- amorphous In₁₆Te₇₈Se₆: ML-r²SCAN+rVV10 (remark: a learned potential made the glass) formation energy -0.1 eV/atom
- Sc₂Cr₃O₁₂ [C2/c, No. 15]: ML-HSE estimated band gap 3.4 eV
- Mo(110) on top of B₂O₃(011̄1): ML-r²SCAN+rVV10 with HSE06 band edges electron barrier 3.2 eV
- MnSn [P6₃/mmc, No. 194]: ML-GGA-PBEsol phonon-limited resistivity at 300 K 24 μΩ cm